Compound	Symmetry	Functional	Result
ordered Cs0.5K0.5AgO	No. 164	ML-r2SCAN	electronic permittivity by r2SCAN 4.06
ordered Mg0.5Zn0.5S	No. 122	ML-r2SCAN and r2SCAN+rVV10	electronic permittivity 4.51
Cs3MnFe3O8	No. 76	ML-HSE06	electronic permittivity 3.76
KErCdS3	Cmcm	ML-r2SCAN and r2SCAN+rVV10	electronic permittivity 4.61